Surrogate-model predictions

Crystal & Theory & Remark & Result \\
\hline
P6$_{3}$/mmc GaS(0001)/P3$_{1}$21 GaAsO$_{4}$(0001) interface & ML-estimated r²SCAN+rVV10 & - & ideal work of separation (W$_{sep}$) 0.34 J m-2 \\
P6$_{3}$/mcm Zr$_{5}$Ge$_{3}$(10$\bar{1}$0)/Pm$\bar{3}$m BaSnO$_{3}$(110) interface & ML-estimated r²SCAN+rVV10 & this method failed a lab check: work of separation & ideal work of separation (W$_{sep}$) 3.49 J m-2 \\
P6$_{3}$/mmc Be(10$\bar{1}$0)/P2/c YTaO$_{4}$(001) interface & ML-estimated r²SCAN+rVV10 & this method failed a lab check: work of separation & ideal work of separation (W$_{sep}$) 1.57 J m-2 \\
Fm$\bar{3}$m Al(100)/P4$_{2}$/nmc Nb$_{4}$O$_{5}$(100) interface & ML-estimated r²SCAN+rVV10 & - & ideal work of separation (W$_{sep}$) 2.77 J m-2 \\
I4mm BaSrTi$_{2}$O$_{6}$(100) [perovskite (110)]/Pnma Sb$_{2}$Se$_{3}$(100) interface & ML-estimated r²SCAN+rVV10 & - & ideal work of separation (W$_{sep}$) 0.46 J m-2 \\
P6/mmm YB2(10-10) on P-6m2 WC(11-20) & ML-estimated r²SCAN+rVV10 & - & ideal work of separation (W$_{sep}$) 5.16 J m-2 \\
Fm$\bar{3}$m Au(110)/R$\bar{3}$m BaGeF$_{6}$(10$\bar{1}$0) interface & ML-estimated r²SCAN+rVV10 & this method failed a lab check: work of separation & ideal work of separation (W$_{sep}$) 0.31 J m-2 \\
Pm$\bar{3}$m MgAu(111)/P6$_{3}$22 Ni$_{3}$N(11$\bar{2}$1) interface & ML-estimated r²SCAN+rVV10 & - & ideal work of separation (W$_{sep}$) 2.61 J m-2 \\
Pm$\bar{3}$m LiTl(110)/P$\bar{3}$m1 Ho$_{2}$O$_{2}$Se(0001) interface & ML-estimated r²SCAN+rVV10 & this method failed a lab check: work of separation & ideal work of separation (W$_{sep}$) 0.85 J m-2 \\
I4/mmm Sm$_{2}$O$_{2}$Te(101)/F$\bar{4}$3m AlP(111)B interface & ML-estimated r²SCAN+rVV10 & - & ideal work of separation (W$_{sep}$) 0.7 J m-2 \\
Cmcm InBr(110)/F$\bar{4}$3m AgI(110) interface & ML-estimated r²SCAN+rVV10 & - & ideal work of separation (W$_{sep}$) 0.39 J m-2 \\
I$\bar{4}$ Ni$_{3}$P(110)/P$\bar{3}$m1 Ag$_{2}$BaS$_{2}$(10$\bar{1}$1) interface & ML-estimated r²SCAN+rVV10 & this method failed a lab check: work of separation & ideal work of separation (W$_{sep}$) 1.05 J m-2 \\
Zr(0001) in contact with LiYF$_{4}$(112) & ML-estimated r²SCAN+rVV10 & this method failed a lab check: a work of adhesion's change between two substrates & separation work 0.92 J m-2 \\
P2$_{1}$3 CoSi(100)/Pm$\bar{3}$m YZn(100) interface & ML-estimated r²SCAN+rVV10 & - & ideal work of separation (W$_{sep}$) 3.36 J m-2 \\
Fd$\bar{3}$m Si(110)/Fm$\bar{3}$m KBr(100) interface & ML-estimated r²SCAN+rVV10 & - & ideal work of separation (W$_{sep}$) 0.24 J m-2 \\
Ta(110) in contact with Mo-terminated Mo$_{2}$B(001) & ML-estimated r²SCAN+rVV10 & this method has passed no lab check, and failed one on pairs that react & separation work 5.55 J m-2 \\
P$\bar{4}$m2 AlGaAs$_{2}$(001) [zincblende (100)]/I4$_{1}$/a SrZnF$_{4}$(001) interface & ML-estimated r²SCAN+rVV10 & - & ideal work of separation (W$_{sep}$) 0.93 J m-2 \\
Pa$\bar{3}$ RuS$_{2}$(100)/Fm$\bar{3}$m LiBr(100) interface & ML-estimated r²SCAN+rVV10 & - & ideal work of separation (W$_{sep}$) 0.72 J m-2 \\
Pm$\bar{3}$m ZrRu(110)/Ibam Ba$_{2}$ZnAs$_{2}$(010) interface & ML-estimated r²SCAN+rVV10 & this method failed a lab check: work of separation & ideal work of separation (W$_{sep}$) 1.45 J m-2 \\
P-3m1 AgScSe2(0001) on R-3m Sr2NBr(0001) & ML-estimated r²SCAN+rVV10 & - & ideal work of separation (W$_{sep}$) 0.46 J m-2 \\
Pm$\bar{3}$m NdCd(100)/P6$_{3}$/mmc Ti$_{2}$GaN(0001) interface & ML-estimated r²SCAN+rVV10 & - & ideal work of separation (W$_{sep}$) 3.01 J m-2 \\
Pnma TiSi(110)/F$\bar{4}$3m BAs(110) interface & ML-estimated r²SCAN+rVV10 & this method failed a lab check: work of separation & ideal work of separation (W$_{sep}$) 1.6 J m-2 \\
I4/mmm NbGa3(101) on C2/m Ga4GeO8(001) & ML-estimated r²SCAN+rVV10 & this method failed a lab check: work of separation & ideal work of separation (W$_{sep}$) 1.77 J m-2 \\
Pm$\bar{3}$m SmRh(110)/Pm$\bar{3}$m Ca$_{3}$PN(100) interface & ML-estimated r²SCAN+rVV10 & this method failed a lab check: work of separation & ideal work of separation (W$_{sep}$) 1.53 J m-2 \\